Learned estimates of DFT results for possibly hypothetical materials

Compound & Space group & Case & Method & Remark & ε(-1/0) − E$_v$ [eV] \\
\hline
germanium(IV) selenide & I$\bar{4}$2d, #122 & As incorporated on the Se sublattice & ML-HSE06 & further charges may be stable & 1.28 \\
Hf$_3$O$_3$N$_2$ & Cm, #8 & Co incorporated on the Hf sublattice & ML-HSE06 & further charges may be stable & 0.59 \\
MgBi$_2$GeO$_6$ & P2$_1$/c, #14 & Al incorporated on the Ge sublattice & ML-HSE06 & further charges may be stable & 0.24 \\
trigermanium tetranitride & P6$_3$/m, #176 & Al incorporated on the Ge sublattice & ML-HSE06 & further charges may be stable & 0.71 \\
AlSiP$_3$ & Pnma, #62 & C incorporated on the P sublattice & ML-r2SCAN with HSE06 band edges & further charges may be stable & 0.02 \\
Hg$_2$SO$_4$F$_2$ & Immm, #71 & F interstitial & ML-r2SCAN with HSE06 band edges & further charges may be stable & 1.22 \\
NaB$_4$C$_2$N$_3$ & C2/c, #15 & Si incorporated on the N sublattice & ML-r2SCAN with HSE06 band edges & further charges may be stable & 1.95 \\
MoCu$_2$O$_4$ & Fddd, #70 & H interstitial defect & ML-DD-RSH-CAM & further charges may be stable & 2.62 \\
dysprosium sesquioxide & P$\bar{3}$m1, #164 & C incorporated on the O sublattice & ML-DD-RSH-CAM & further charges may be stable; 4f levels left out & 3.74 \\
Nb$_4$SrO$_{11}$ & P6$_3$22, #182 & Mg incorporated on the Sr sublattice & ML-r2SCAN with HSE06 band edges & further charges may be stable & 3.88 \\
BiTmTe$_3$ & P2$_1$/m, #11 & C incorporated on the Te sublattice & ML-HSE06 & further charges may be stable; 4f levels left out & 0.28 \\
BiNiSc & F$\bar{4}$3m, #216 & H interstitial defect & ML-HSE06 & further charges may be stable & 0.15 \\